Calculated results with some random noise added

approximate DFT-HSE06 predicts that the Ti_Ga-Zn_Ga complex in beta-gallium sesquioxide has an association energy (E_F at the CBM, > 0 is attractive) of 0.4 eV.
approximate DFT-HSE06 predicts that the Si_Hf-Zr_Hf complex in monoclinic hafnium(IV) oxide [P21/c] (remark: some electrons of Si_Hf–Zr_Hf(-2) may be the host's own; some electrons of Si_Hf(-2) may be the host's own) has an association energy (Si_Hf^2- + Zr_Hf^0 ⇌ (Si_Hf-Zr_Hf)^2-, > 0 is attractive) of -0.26 eV.
approximate DFT-HSE06 predicts that B on Al's site next to Ca on Al's site in wurtzite AlN [P63mc] has an association energy (B_Al^0 + Ca_Al^- ⇌ (B_Al-Ca_Al)^-, > 0 is attractive) of 0.58 eV.
approximate DFT-HSE06 predicts that the Mg_Ti-H_i complex in rutile titanium(IV) oxide (remark: sensitive to the host's soft mode; the host may rearrange around Mg_Ti–H_i(+2)) has an association energy (Mg_Ti^0 + H_i^+ + h⁺ ⇌ (Mg_Ti-H_i)^2+, > 0 is attractive) of 0.58 eV.
approximate DFT-HSE06 gives the F_O-In_Sn complex in cassiterite (tin(IV) oxide) an association energy (F_O^+ + In_Sn^0 ⇌ (F_O-In_Sn)^+, > 0 is attractive) of 0.68 eV.
approximate DFT-HSE06 predicts that the Ge_Si-S_Si complex in elemental silicon has an association energy (Ge_Si^0 + S_Si^+ ⇌ (Ge_Si-S_Si)^+, > 0 is attractive) of 0.44 eV.
approximate DFT-HSE06 predicts that the Sn_C-H_i complex in diamond (carbon) has an association energy (neutral pair from neutral constituents, > 0 is attractive) of -0.04 eV.
approximate DFT-HSE06 gives the O_i-O_i complex in monoclinic zirconium(IV) oxide an association energy (O_i^2- + O_i^2- ⇌ (O_i-O_i)^4-, > 0 is attractive) of -0.69 eV.
approximate DFT-HSE06 predicts that the B_Ga-Ga_i complex in gallium mononitride has an association energy (neutral pair from neutral constituents, > 0 is attractive) of 3.62 eV.
approximate DFT-HSE06 gives the Bi_Ge-S_Ge complex in germanium an association energy (Bi_Ge^+ + S_Ge^0 ⇌ (Bi_Ge-S_Ge)^+, > 0 is attractive) of 1.42 eV.
approximate DFT-HSE06 gives the N_O-V_Zn complex in zinc monoxide (remark: N_O–v_Zn(+3) can rearrange into a lower defect; N_O–v_Zn can rearrange into a lower defect; the host may rearrange around N_O(+3)) an association energy (E_F at the VBM, > 0 is attractive) of 4.79 eV.
approximate DFT-HSE06 gives the C_N-S_N complex in zinc-blende boron nitride an association energy (C_N^- + S_N^+ ⇌ (C_N-S_N)^0, > 0 is attractive) of 0.93 eV.
approximate DFT-HSE06 gives N on O's site next to interstitial H in InGaZnO4 [P2/m] (an ordered alloy) an association energy (neutral pair from neutral constituents, > 0 is attractive) of 2.7 eV.
approximate DFT-HSE06 gives Mg on Hf's site next to Sr on Hf's site in HfZrO4 [Pc] (an ordered alloy) (remark: the host may rearrange around Mg_Hf–Sr_Hf(+2); the host may rearrange around Mg_Hf(+1); a lower state of Mg_Hf(+1) may be missing; the host may rearrange around Sr_Hf(+2)) an association energy (Fermi level at the host's own trapped hole's level, > 0 is attractive) of 0.98 eV.
approximate DFT-HSE06 gives Hf on Si's site next to P on Si's site in alpha-quartz SiO2 [P3221] an association energy (Hf_Si^0 + P_Si^+ ⇌ (Hf_Si-P_Si)^+, > 0 is attractive) of 0.33 eV.
approximate DFT-HSE06 gives the Hf_Al-Si_Al complex in α-aluminum(III) oxide (remark: Hf_Al–Si_Al(-4) can rearrange into a lower defect; some electrons of Hf_Al–Si_Al(-4) may be the host's own; some electrons of Si_Al(-3) may be the host's own) an association energy (Hf_Al^- + Si_Al^3- ⇌ (Hf_Al-Si_Al)^4-, > 0 is attractive) of 2.44 eV.